Be2HgAs6S12 (C2) | ML-r²SCAN+rVV10 (remark: without LO-TO splitting) | ω_max(Γ) 627 1/cm
Sn₃Ca₉Ge₂Cl₂O₃F₆ (P1̄) | ML-r²SCAN (remark: without LO-TO splitting) | ω_max(Γ) 519 1/cm
CdInCrS4 (Imma) | ML-r²SCAN (remark: without LO-TO splitting) | ω_max(Γ) 362 1/cm
CuSr₃S₃ (Cmcm) | ML-r²SCAN (remark: without LO-TO splitting) | ω_max(Γ) 282 1/cm
Pt2Co9 (P21/c) | ML-r²SCAN (remark: without LO-TO splitting) | ω_max(Γ) 282 1/cm
Ga₄CuS₈H₃ (R3̄m) | ML-r²SCAN (remark: without LO-TO splitting) | ω_max(Γ) 2032 1/cm
Cs2CuTaSe4 (Fddd) | ML-r²SCAN+rVV10 (remark: without LO-TO splitting) | ω_max(Γ) 295 1/cm
FeRbCl₃ (P6₃/mmc) | ML-r²SCAN+rVV10 (remark: without LO-TO splitting) | ω_max(Γ) 294 1/cm
Be₂₁Mg₇SiTeSe₂₈ (I4̄2m) | ML-r²SCAN (remark: without LO-TO splitting) | ω_max(Γ) 578 1/cm
Ca5Se4S (Immm) | ML-r²SCAN+rVV10 (remark: without LO-TO splitting) | ω_max(Γ) 264 1/cm
LaSeCl (Pnma) | ML-r²SCAN+rVV10 (remark: without LO-TO splitting) | ω_max(Γ) 230 1/cm
GaVSn₂ (Fm3̄m) | ML-r²SCAN (remark: without LO-TO splitting) | ω_max(Γ) 212 1/cm
Sr₂Hf₃Si₉Ru₂ (R3̄) | ML-r²SCAN (remark: without LO-TO splitting) | ω_max(Γ) 420 1/cm
La6Ge2VS14 (P3) | ML-r²SCAN+rVV10 (remark: without LO-TO splitting) | ω_max(Γ) 429 1/cm
Li3V2Ag3O8 (C2/c) | ML-r²SCANh (remark: without LO-TO splitting) | ω_max(Γ) 889 1/cm
TiCrCdS₄ (Imma) | ML-r²SCAN+U (remark: without LO-TO splitting) | ω_max(Γ) 380 1/cm